# A fitted model's guesses for materials that may not exist (not first-principles results)

When a neutral Fe monovacancy in tetragonal La2RhFe8 (#123) (Fe-rich limit) is calculated with ML-r2SCAN, the E_f is 0.79 eV.
We ran an ML model of a learned potential on amorphous La58Al22Si20 oxide and found that its dens. is 4.99 g cm⁻³.
When P63/mmc C(0001) on Fm-3m SrO(100) is calculated with ML-r2SCAN+rVV10 (remark: this method failed a lab check), the work of separation is 0.38 J m-2.
We ran ML-r2SCAN on the Cu host with Mg solute at T = 600 K and found that its ΔG_seg (bulk → GB) is -0.46 eV.
When the rhombohedral Mg6Zr10MnIn8(0001) surface (#146) is calculated with ML-r2SCAN, the surface energy γ is 1.26 J m-2.
We ran ML-r2SCAN on Pb in Ag at 600 K and found that its ΔG_seg (bulk → GB) is -0.30 eV.
We ran ML-r2SCAN+D4 on the monoclinic Cs6K3Zn2Sb5Br20(001) surface (#4) and found that its E_vac − E_VBM is 4.93 eV.
We ran ML-r2SCAN on the orthorhombic YCo2RhB2(010) surface (#65) and found that its work function Φ is 3.24 eV.
When orthorhombic LiGaGeO4 (#33) is calculated with ML-r2SCAN (remark: without LO-TO splitting), the highest Γ-point phonon frequency is 875 cm^-1.
We ran ML-r2SCAN on tetragonal BiMnScF6 (#137) and found that its mh* is 5.2 m₀.
We ran ML-r2SCAN on Ag5CuAl2 (Cm) and found that its electron-phonon resistivity at 300 K is 6.2 μΩ-cm.
We ran ML-r2SCAN on an isolated Al impurity in fcc Cu and found that its impurity solution energy relative to its pure element is -0.76 eV.
We ran ML-r2SCAN on Ru2Si on top of Cd2SeTe (001) and found that its specific interfacial energy is 1.29 J m-2.
We ran ML-r2SCAN on amorphous zinc lanthanum oxide (Zn0.62La0.38O1.19) (remark: a learned potential made the glass) and found that its dielectric constant κ (static) is 18.6.
When BaZn11Al (C2/m) is calculated with ML-r2SCAN, the G is 40.4 GPa.
We ran ML-r2SCAN and r2SCAN+rVV10 on monoclinic YbTa7Po7Br24 (#13) and found that its ε∞ is 5.91.